Estimated by a model fitted to DFT

- film of R-3c Ni3C(10-14) on I4_1/amd MoB(001): surrogate r2SCAN+rVV10 interfacial work of separation 4.57 J/m²
- Fm-3m Ag(111) on F-43m BeTe(110): surrogate r2SCAN+rVV10 (remark: this method failed a lab check: work of separation) interfacial work of separation 0.69 J/m²
- film of Pm-3m ZrRu(110) on Fd-3m YRh2(111): surrogate r2SCAN+rVV10 interfacial work of separation 3.48 J/m²
- film of P4/mmm PdHg(101) on R-3m CaCN2(11-20): surrogate r2SCAN+rVV10 (remark: this method failed a lab check: work of separation) interfacial work of separation 0.72 J/m²
- film of Im-3m Mo(100) on Pnma TiB(101): surrogate r2SCAN+rVV10 interfacial work of separation 5.83 J/m²
- film of I4_1/amd Sn(100) on Fm-3m Cs2GeF6(110): surrogate r2SCAN+rVV10 (remark: this method failed a lab check: work of separation) interfacial work of separation 0.34 J/m²
- film of R-3m Pt2Te3(0001) on I4/mcm W5Si3(100): surrogate r2SCAN+rVV10 interfacial work of separation 1.2 J/m²
- film of P4/mmm MnPt(101) on Fm-3m NaCl(100): surrogate r2SCAN+rVV10 (remark: this method failed a lab check: work of separation) interfacial work of separation 0.43 J/m²
- film of Fm-3m Rh(110) on C2/m Nb6C5(11-1): surrogate r2SCAN+rVV10 interfacial work of separation 4.4 J/m²
- film of P6_3/mmc NiAs(10-10) on Fm-3m Pd(100): surrogate r2SCAN+rVV10 interfacial work of separation 3.09 J/m²
- Pbam Ru5Si3(100) on Fm-3m Co2FeSi(100): surrogate r2SCAN+rVV10 interfacial work of separation 4.94 J/m²
- film of Fm-3m ScS(100) on Pm-3n V3Sn(100): surrogate r2SCAN+rVV10 interfacial work of separation 1.74 J/m²
- film of P2/c GdTaO4(001) on I4_1/a CaWO4(001): surrogate r2SCAN+rVV10 interfacial work of separation 2.03 J/m²
- film of Pnma GdScO3(100) on Pnma Bi2S3(100): surrogate r2SCAN+rVV10 interfacial work of separation 0.68 J/m²
- film of P-3m1 Pr2O2Se(0001) on R-3m BaGeF6(11-20): surrogate r2SCAN+rVV10 interfacial work of separation 0.71 J/m²
- film of Pmmn Cu3Al(100) on Pm-3m LaPd3(111): surrogate r2SCAN+rVV10 interfacial work of separation 2.77 J/m²
- P-421m BaSe3(001) on R-3c LaAlO3(01-12): surrogate r2SCAN+rVV10 interfacial work of separation 0.49 J/m²
- V(110) bonded to rock salt-type NbN(110): surrogate r2SCAN+rVV10 (remark: this method has passed no lab check, and failed one on pairs that react) interfacial work of separation 4.69 J/m²
- P4/mmm TiAlN2(001) [rock salt (100)] on R-3m RbSmS2(0001): surrogate r2SCAN+rVV10 (remark: this method failed a lab check: work of separation) interfacial work of separation 0.25 J/m²
- film of P-3m1 ZrS2(0001) on Immm CsO(010): surrogate r2SCAN+rVV10 interfacial work of separation 0.53 J/m²
- Cmcm BaPdS2(110) on I41/amd ScPO4(100): surrogate r2SCAN+rVV10 interfacial work of separation 0.53 J/m²
- Fm-3m Ir(111) on R-3m CaCN2(11-20): surrogate r2SCAN+rVV10 (remark: this method failed a lab check: work of separation) interfacial work of separation 1.22 J/m²
- Tl(0001) on BiOCl(001) (matlockite structure): surrogate r2SCAN+rVV10 (remark: this method failed a lab check: a work of adhesion's change between two substrates) interfacial work of separation 0.42 J/m²
- Pm-3m HoTl(100) on F-43m BeSe(110): surrogate r2SCAN+rVV10 (remark: this method failed a lab check: work of separation) interfacial work of separation 1.32 J/m²